amorphous Se78Sc22 oxynitride with 22% N by ML-hybrid DFT (HSE06) (remark: a learned potential made the glass) -> estimated gap with tail states 3.6 eV